## LaPdPtAl in P-6m2, #187
ML-r2SCAN results
450 nm reflectance: 41 %

## Co2Au2Rh in C2/m, #12
ML-r2SCAN results
450 nm reflectance: 61 %

## LaMo4B4 in P42/n, #86
ML-r2SCAN results
450 nm reflectance: 52 %

## Sc8MnNiIr2Au2 in P2/m, #10
ML-r2SCAN results
450 nm reflectance: 41 %

## TiGa6Sn3Ge2Pt8 in P31m, #157
ML-r2SCAN results
450 nm reflectance: 52 %

## Zr5ScSb2 in I4/mcm, #140
ML-r2SCAN results
450 nm reflectance: 44 %

## Ba3YNb2O9 in Pm-3n
ML-r2SCAN results
450 nm reflectance: 10 %

## Ba2MgGa4Sb3 in P-4m2
ML-r2SCAN results
450 nm reflectance: 54 %

## HfNbAuAl in Pmmm, #47
ML-r2SCAN results
450 nm reflectance: 48 %

## ScMn2Pt2C in P4/mmm, #123
ML-r2SCAN results
450 nm reflectance: 49 %

## Gd3Te4 in I4/mmm, #139
ML-r2SCAN results
450 nm reflectance: 34 %

## Mg8In3Bi2 in P-3m1, #164
ML-r2SCAN results
450 nm reflectance: 70 %

## Mn2Co4AlSb in I41/amd
ML-r2SCAN results
450 nm reflectance: 53 %

## Sc2Ag3B4Al in P-4m2, #115
ML-r2SCAN results
450 nm reflectance: 46 %

## Yb2Rh2Ga3 in C2/m, #12
ML-r2SCAN results
450 nm reflectance: 47 %

## NdNi6Bi3S4 in P4/mmm, #123
ML-r2SCAN results
450 nm reflectance: 43 %

## Ni6Bi2C3N3 in I-4, #82
ML-r2SCAN+rVV10 results
450 nm reflectance: 45 %

## Mn9AlCo7Ru3 in Pmna
ML-r2SCAN results
450 nm reflectance: 56 %

## Ba2AuGa2 in C2/m
ML-r2SCAN results
450 nm reflectance: 44 %

## LaAu4Si in Cmmm, #65
ML-r2SCAN results
450 nm reflectance: 46 %

## Nb2ScS6 in C2/m, #12
ML-r2SCAN+rVV10 results
450 nm reflectance: 28 %

## Y2Fe4Ga5 in Fmmm
ML-r2SCAN results
450 nm reflectance: 49 %

## Mg3Ir7 in C2/m
ML-r2SCAN results
450 nm reflectance: 66 %

## SrAu6Ga in R-3m, #166
ML-r2SCAN results
450 nm reflectance: 59 %